Compound	Symmetry	Method	r²SCAN bandgap including SOC [eV]
NaC2N3	P21/c, no. 14	ML-r²SCAN with spin–orbit coupling	3.90
SnV2Br6	P321	ML-r²SCAN with spin–orbit coupling	1.84
C14H18N4O3	P-1, no. 2	ML-r²SCAN with spin–orbit coupling	2.71
Sr2Si5P8	Pmn21, no. 31	ML-r²SCAN with spin–orbit coupling	1.09
Ga10H10Br8P2Sn	P-1, no. 2	ML-r²SCAN with spin–orbit coupling	2.60
LaTlTeO6	P-31c, no. 163	ML-r²SCAN with spin–orbit coupling	2.54
Be2LiK3H8	Pnma, no. 62	ML-r²SCAN with spin–orbit coupling	5.19
NbCsBr6	C2/c, no. 15	ML-r²SCAN with spin–orbit coupling	1.61
NpAg3Rb2O6	C2/m, no. 12	ML-r²SCAN with spin–orbit coupling	0.48
La2Sr2Sb3P3	Pnna, no. 52	ML-r²SCAN with spin–orbit coupling	0.36
C8H8BrNO6	P-1, no. 2	ML-r²SCAN with spin–orbit coupling	2.79
MoOBr	F-43m, no. 216	ML-r²SCAN with spin–orbit coupling	1.51
AgSrSF	P4/nmm	ML-r²SCAN with spin–orbit coupling	1.77
Cu2SrS2	I41/amd, no. 141	ML-r²SCAN with spin–orbit coupling	2.06
ZnBiLaO4	Pca21, no. 29	ML-r²SCAN with spin–orbit coupling	2.37
TcBa2LiAs4	P21/m, no. 11	ML-r²SCAN with spin–orbit coupling	0.45